# ML estimates for known or invented materials

We ran ML-r2SCAN on La4Mg3Zr6Zn2In [C222] and found that its shear modulus G is 28.4 GPa.